Estimated by a model fitted to DFT

According to ML-predicted HSE06, the first-neighbour pair formed by a single B atom replacing C and a single Al atom replacing C in 4H-SiC has a binding energy (positive if they attract) (Fermi level at the valence band's top) of 1.17 eV.

At the ML-estimated HSE06 level, the Cd_Hf-Ta_Hf complex in polar orthorhombic HfO2 shows a binding energy for E_F pinned at mid-gap of 0.54 eV.

At the ML-predicted HSE06 level, a nearest-neighbor pair of a Cr atom at an interstitial site and Si substituting for Zr in m-ZrO2 shows a binding energy when E_F lies at the conduction band's bottom of 0.93 eV.